Output of a DFT surrogate for real and hypothetical materials (not first-principles results)

[ML-r2SCAN] orthorhombic CuFeIn₂ [Cmcm, orthorhombic]: elastic shear modulus = 38.2 GPa
[ML-HSE06 with spin–orbit coupling] In₀.₃₇₅Ga₀.₆₂₅As₀.₈₇₅Sb₀.₁₂₅/AlGaSb (18.75% Al) interface, strained to In₀.₇₅Al₀.₂₅As (001) (remark: this method failed a lab check): barrier height for holes going from the first layer to the second layer = -0.42 eV
[ML-r2SCAN] triclinic NiP₂Sn₃ [P1, triclinic]: elastic shear modulus = 42.2 GPa
[ML-r2SCAN] orthorhombic CoRh₂Ru [Pmmm, orthorhombic]: Drude plasma energy ħΩ_p = 5.31 eV
[ML-r2SCAN] trigonal Co₂GdKSb₂ [P-3m1, trigonal]: estimated energy band gap = 0.00 eV
[ML-r2SCAN] triclinic Hf₃O₈Th [P-1, triclinic]: hole effective mass = 2.69 mₑ
[ML-r2SCAN] orthorhombic CaCu₂S₂ [Pnma, orthorhombic]: electronic contribution to the dielectric constant = 8.1
[ML-r²SCAN+rVV10] triclinic ordered Al₀.₈In₁.₂SiS₅ (001) surface [P-1, triclinic]: surface energy γ = 0.30 J/m²